Q: What does ML-r2SCAN+rVV10 give for a (001) slab of Ir<sub>8</sub>K<sub>5</sub>B<sub>8</sub> (I4/mmm)?
A: The WF is 2.44 eV.

Q: What does ML-r2SCAN give for a (100) slab of Ta<sub>4</sub>Si<sub>2</sub>N (Pbam)?
A: The WF is 4.43 eV.

Q: What does ML-r2SCAN+rVV10 give for a (12-1) slab of SnCdSb<sub>2</sub> (P2<sub>1</sub>/c)?
A: The WF is 4.49 eV.

Q: What does ML-r2SCAN give for a (100) slab of Sc<sub>3</sub>SiC (P4/mbm)?
A: The WF is 2.79 eV.